Calculated results with some random noise added

Within approximate HSE06, a nearest-neighbor pair of an oxygen vacancy and a vacancy on the oxygen site in HfO2 in Pca21 is found to have a transition level above valence band (+1/0) of 4.15 eV.
Within approximate HSE06, O on C's site next to interstitial H in 3C-SiC is found to have a fixed-charge binding energy (q = +3) of -0.37 eV.